Machine-learning estimates, not calculations

monoclinic HfO2, substitutional carbon on the oxygen sublattice next to interstitial cobalt / ML-predicted HSE06 / energy released by the reaction C_O(-2) + Co_i(0) → C_O–Co_i(-2): 0.64 eV
ceria (CeO2) (space group Fm-3m), complex of As on the O site and Mo on the Ce site / surrogate HSE06 / reaction energy gain for As_O(+1) + Mo_Ce(+2) → As_O–Mo_Ce(+3): 0.91 eV
corundum (Al2O3), complex of the Zr-on-Al substitution and the Fe-on-Al substitution at nearest-neighbour separation / surrogate HSE06 / binding energy for E_F pinned at the valence band's top: -0.75 eV
InGaZnO4 (space group P2/m), Te_O substitution beside Ba in place of one In atom, an ordered alloy / estimated HSE06 / energy released by the reaction Ba_In(0) + Te_O(+4) → Ba_In–Te_O(+4): 2.05 eV
bixbyite In2O3, single H interstitial next to substitutional B on the In site / ML-HSE06 / neutral binding energy: 0.89 eV
monoclinic ZrO2, complex of a Ca atom occupying a Zr site and a W_Zr substitution / estimated HSE06 / neutral-state association energy: 5 eV
HfZrO4 (space group Pc), Be_Zr substitutional defect and C substituting for O side by side, an ordered alloy / estimated HSE06 / binding energy associated with Be_Zr(-2) + C_O(+4) → Be_Zr–C_O(+2): 4.15 eV
diamond (C), Ag replacing a C atom paired with a K atom at an interstitial site / ML-HSE06 / complex binding energy, Ag_C(-2) + K_i(+1) → Ag_C–K_i(-1): 3.72 eV
wurtzite GaN, Re_Ga substitutional defect paired with the Sn-on-Ga substitution at nearest-neighbour distance / ML-estimated HSE06 / binding energy of the 0 complex: 0.45 eV
diamond cubic Si, nearest-neighbor pair of a Mn atom at an interstitial site and Se in place of one Si atom / ML-estimated HSE06 / binding energy (positive if they attract) (Se_Si(+1) + Mn_i(+1) → Se_Si–Mn_i(+2)): 0.42 eV
2H-WS2 (space group P63/mmc), nearest-neighbour pair of a single Sn atom replacing W and one Li atom in place of a host W atom / ML-estimated HSE06 / defect-pair binding energy for Li_W(-1) + Sn_W(-2) → Li_W–Sn_W(-3): -0.01 eV
monoclinic Ga2O3, first-neighbour pair formed by one Mo atom in place of a host Ga atom and one Mo atom in place of a host Ga atom / surrogate HSE06 / binding energy for all-neutral constituents: 0.19 eV
hexagonal La2O3, Fe on La's site next to Lu on La's site / ML-HSE06 / fixed-charge binding energy (q = -1): 0.13 eV
Cu2O (space group Pn-3m), F at a site normally held by O in the first coordination shell of the Cd_Cu substitutional defect / estimated HSE06 / binding energy at E_F = the conduction band's bottom: 0.62 eV
rutile SnO2, Nb on Sn's site next to interstitial K / ML-predicted HSE06 / binding energy of the neutral pair: -0.23 eV
hafnon (HfSiO4), Mo in place of one Hf atom paired with a V_Si vacancy / surrogate HSE06 / binding energy (positive if they attract) (Fermi level at the conduction band's bottom): -2.49 eV
α-Ge, nearest-neighbor pair of S replacing a Ge atom and Ag at a Ge site / ML-HSE06 / Fermi-level-dependent binding energy at the valence band's top: 1.49 eV
4H-SiC (space group P63mc), nearest-neighbor pair of Sr substituting for Si and B in place of one Si atom / ML-predicted HSE06 / binding energy of the pair in charge state -3: -0.33 eV
α-SnO (space group P4/nmm), nearest-neighbour pair of the Cl_O substitutional defect and interstitial Cu / ML-estimated HSE06 / binding energy (positive if they attract) (Cl_O(+1) + Cu_i(+1) → Cl_O–Cu_i(+2)): -0.16 eV
wurtzite AlN (space group P63mc), nearest-neighbour pair of substitutional Hf on the Al site and the Mn_Al substitutional defect / ML-HSE06 / binding energy when E_F lies at the valence band's top: -1.06 eV
zinc-blende GaAs (space group F-43m), P occupying one Ga site directly beside a single Zn atom replacing Ga / estimated HSE06 / binding energy (positive if they attract) (between neutral defects): 1.25 eV
α-quartz GeO2, C_i interstitial beside a Ti_Ge substitution / surrogate HSE06 / binding energy for E_F pinned at the host's own trapped hole's level: 0.27 eV
β-Si3N4, substitutional indium on the silicon sublattice next to tellurium substituting for nitrogen / surrogate HSE06 / binding energy of the pair in charge state 0: 0.85 eV
α-quartz SiO2, complex of the Cr interstitial and one Ga atom in place of a host Si atom at nearest-neighbour separation / estimated HSE06 / charge-conserving binding energy for Ga_Si(-1) + Cr_i(0) → Ga_Si–Cr_i(-1): 0.41 eV